Machine-learning estimates, not calculations

At the ML-estimated DFT-HSE06 level, a pair made of Al-site Be and interstitial vanadium in α-aluminum oxide shows a binding energy (positive if they attract) (between neutral defects) of 6.33 eV.
At the ML-estimated DFT-HSE06 level, a pair made of O-site C and O-site I in monoclinic hafnia shows a binding energy (positive if they attract) (between neutral defects) of 3.55 eV.
At the ML-predicted DFT-HSE06 level, a pair made of interstitial Cu and interstitial Na in molybdenite (molybdenum disulphide) [P6_3/mmc] shows a binding energy (positive if they attract) (Cu_i(0) + Na_i(+1) → Cu_i–Na_i(+1)) of 0.09 eV.
At the surrogate DFT-HSE06 level, a pair made of N-site S and Al-site Y in 2H-aluminum nitride shows a binding energy (positive if they attract) (S_N(0) + Y_Al(0) → S_N–Y_Al(0)) of 0.17 eV.
According to surrogate DFT-HSE06, a pair made of interstitial Li and a Si self-interstitial in diamond cubic silicon [Fd-3m] has a binding energy (positive if they attract) (Li_i(+1) + Si_i(+2) → Li_i–Si_i(+3)) of -0.4 eV.
According to estimated DFT-HSE06, a pair made of O-site Se and interstitial Ni in cassiterite (stannic oxide) has a binding energy (positive if they attract) (between neutral defects) of 0.38 eV.
According to surrogate DFT-HSE06, a pair made of interstitial Fe and interstitial O in β-silicon nitride [P6_3/m] has a binding energy (positive if they attract) (Fe_i(+2) + O_i(0) → Fe_i–O_i(+2)) of 1.22 eV.
At the surrogate DFT-HSE06 level, a pair made of N-site C and Ga-site Zr in wurtzite gallium(III) nitride [P6_3mc] shows a binding energy (positive if they attract) (C_N(0) + Zr_Ga(+1) → C_N–Zr_Ga(+1)) of 0.04 eV.